formula	symmetry	theory	remark	result
β-AlGaO3/β-Al0.75In0.25GaO3 on β-In0.25Ga1.75O3(010)	-	an ML model of a dielectric-dependent hybrid+SOC	this method failed a lab check	hole barrier from the first layer into the second 0.00 eV
monolayer α-In2Se3 (tetrahedral indium down) on a tungsten(100) electrode	-	ML-r2SCAN+rVV10 with HSE06 band edges	this method failed a lab check	electron barrier 0.40 eV
As2 Ge1 Hf3	Immm, no. 71	ML-PBEsol+SOC	-	resistivity at 300 K 19.1 μΩ cm
Nb3Si8Ni3Pd2	P21/m	ML-r²SCAN	-	predicted band gap 0.00 eV
3C-SiC(110) contacted by BaGe6	-	ML-r2SCAN with HSE06 band edges	this method failed a lab check	electron barrier 0.53 eV
Au2 Hg2 Pd9 Sb2 Sn1	Cmmm, no. 65	ML-r²SCAN	-	predicted band gap 0.00 eV
Cu2 Te2 Y7	Imm2, no. 44	ML-r2SCAN+rVV10	-	bulk modulus 62 GPa
Mo1 O5 Pb1 Te1	C2/c, no. 15	ML-r²SCAN	-	hole mass 1.51 m_e